Estimates for ideal, clean interfaces

formula  functional  work of separation [J/m²]
molybdenum dioxide (100) [P42/mnm]/titanium digermanide (111) [Fddd]  ML-estimated r2SCAN+rVV10  1.26